Estimated by a model fitted to DFT

- zinc-blende GaAs (F-43m), C on As's site next to Fe on Ga's site: ML-predicted HSE06 (remark: shallow levels aren't counted) (-/2-) defect level above the top of the valence band 0.93 eV
- monoclinic hafnia, pair made of a C atom occupying a Hf lattice site and a Si atom occupying an O lattice site: ML-predicted HSE06 (remark: shallow levels aren't counted) (0/2-) defect level above the top of the valence band 3.51 eV
- beta-silicon nitride (#176), pair made of a Zr atom occupying a Si lattice site and an interstitial Be atom: ML-predicted HSE06 (remark: shallow levels aren't counted) (-/2-) defect level above the top of the valence band 4.93 eV
- α-aluminum oxide (#167), pair made of a Ge atom occupying an Al lattice site and an interstitial K atom: surrogate HSE06 (remark: shallow levels aren't counted) (0/2-) defect level above the top of the valence band 7.12 eV
- hexagonal germania, pair made of a C atom occupying a Ge lattice site and a F atom occupying an O lattice site: ML-estimated HSE06 (remark: shallow levels aren't counted) (0/-) defect level above the top of the valence band 4.52 eV
- silicon (Si), pair made of a substitutional C impurity and a substitutional P impurity: ML-HSE06 (remark: shallow levels aren't counted) (0/-) defect level above the top of the valence band 0.89 eV
- monoclinic zirconium dioxide, pair made of a Na atom occupying a Zr lattice site and a Sn atom occupying a Zr lattice site: estimated HSE06 (remark: shallow levels aren't counted) (3-/5-) defect level above the top of the valence band 4.69 eV
- HfSiO4 (I41/amd), F on O's site next to Sb on Hf's site: ML-predicted HSE06 (remark: shallow levels aren't counted) (2-/3-) defect level above the top of the valence band 6.75 eV